Estimated by a model fitted to DFT

wurtzite AlN, K_Al-Zn_Al complex / ML-predicted HSE06 / binding energy (positive if they attract) (K_Al(0) + Zn_Al(0) → K_Al–Zn_Al(0)): 0.82 eV
baddeleyite-type HfO2, complex of a single Cr interstitial and F on the O sublattice at nearest-neighbour separation / surrogate HSE06 / charge-conserving binding energy for F_O(-1) + Cr_i(-2) → F_O–Cr_i(-3): 0.85 eV
zinc-blende GaAs, substitutional K on the Ga sublattice paired with interstitial Co / estimated HSE06 / binding energy in the neutral charge state: 1.59 eV
bulk hexagonal BN, Fe on the B sublattice and Se on the N sublattice on neighbouring sites / surrogate HSE06 / binding energy (positive if they attract) (Fe_B(0) + Se_N(+1) → Fe_B–Se_N(+1)): 0.59 eV